# Properties predicted by machine learning for real and hypothetical materials (not first-principles results)

Within ML-r2SCAN, orthorhombic Ba2 Cu3 La6 O16 Ti1 in Cmmm, no. 65 is found to have an average electron effective mass of 3.6 m0. Within ML-r2SCAN, rhombohedral Hf1 Mg1 O6 Sc1 Ti1 in R3, no. 146 is found to have an average electron effective mass of 9.1 m0.